BaSrCa4Ni8Ga8 (P4mm) was studied in ML-r²SCAN, where its bulk elastic modulus equals 47.1 GPa.
SrMgN2 (P-62m) was studied in ML-r2SCAN+rVV10, where its bulk elastic modulus equals 89 GPa.